Estimated by a model fitted to DFT

- rhombohedral MgCN2(01-12)/cubic SrTe(100) interface: estimated r²SCAN+rVV10 work of separation 0.34 J/m²
- P42/mnm CoGa3(111) on Pm-3m TiRe(111): estimated r²SCAN+rVV10 work of separation 4.41 J/m²
- Ca(111)/zircon-type YVO4(110) interface: estimated r²SCAN+rVV10 (remark: this method failed a lab check: a work of adhesion's change between two substrates) work of separation 1.36 J/m²
- Cmce CoGe2(111) on Fddd RuAl2(111): estimated r²SCAN+rVV10 (remark: this method failed a lab check: work of separation) work of separation 2.56 J/m²